crystal & symmetry & theory & G [GPa] \\
\hline
iron technetium oxide FeTcO$_4$ & No. 65 & ML-DFT (r2SCAN) & 97 \\
Co$_9$Fe$_2$Mn$_6$Mo$_3$O$_{40}$ & No. 20 & ML-r2SCAN+U+rVV10 & 73 \\
ScPdGaIn & F-43m & ML-DFT (r2SCAN) & 30.8 \\
lead europium rhodium oxide Pb$_3$EuRh$_2$O$_9$ & No. 164 & ML-DFT (r2SCAN) & 69 \\
lanthanum copper zinc phosphide LaCuZnP$_2$ & No. 156 & ML-r2SCAN+rVV10 & 44.1 \\
magnesium mercury titanium oxide MgHgTi$_2$O$_6$ & No. 15 & ML-DFT (r2SCAN) & 34.4 \\
Ca2InSbN & P4/mmm & ML-DFT (PBEsol) & 41.2 \\
rubidium copper chromium telluride Rb$_2$Cu$_2$CrTe$_4$ & No. 12 & ML-r2SCAN+rVV10 & 15.7 \\